Mo$_3$Si in contact with 6H-SiC(000$\bar{1}$)
functional: ML-r²SCAN
interface energy: 2.23 J/m²

Y2ZnS4 (Pnma), S on Zn's site
functional: ML-r2SCAN with HSE06 band edges
remark: further charges may be stable
transition level above valence band (0/-1): 1.48 eV

(001) Fe$_6$GeSi surface (P4/mmm, #123)
functional: an ML model of the study of adsorption in HSE06+D4 (starting from r2SCAN's structures)
adsorption energy of N by HSE06+D4: -1.12 eV

crystalline ScTiN2 on amorphous ZrO2 with 7 O/nm² between them
functional: ML-r²SCAN
remark: a learned potential made the glass
unrelaxed work of separation: 3.97 J/m²

P63/mmc V2AlC(0001) on F-43m BeSe(111)A, fit 2
functional: ML-r2SCAN+rVV10
remark: this method failed a lab check
work of separation: 2.22 J/m²

Ba$_2$YAgPBr$_5$ (P$\bar{3}$m1, #164), neutral Br-site vacancy (V$_{\mathrm{Br}}$), Br-rich
functional: ML-r2SCAN+rVV10
formation energy: 3.65 eV

BaLaCuS3 (Cmcm), (010) surface, from the bulk band edges
functional: ML-r²SCAN
ionization potential: 2.82 eV

MnAs$_2$O$_6$ (C2/m, #12)
functional: ML-r2SCAN+U
remark: without LO-TO splitting
highest zone-center phonon: 746 cm-1

CaCd(PO$_4$)(OH) (R3, #146)
functional: ML-r²SCAN
shear modulus: 34.9 GPa

2L-NiS$_2$
functional: ML-r2SCAN+rVV10
remark: this method failed a lab check
work of separation: 0.448 J/m²

Mn$_8$V$_7$SiO$_{24}$ (Pm, #6)
functional: ML-r2SCAN+U
formation energy: -2.39 eV/atom

single-layer HfSe$_2$ contacted by Tl(10$\bar{1}$0)
functional: ML-r2SCAN+rVV10
unrelaxed work of separation: 0.48 J/m²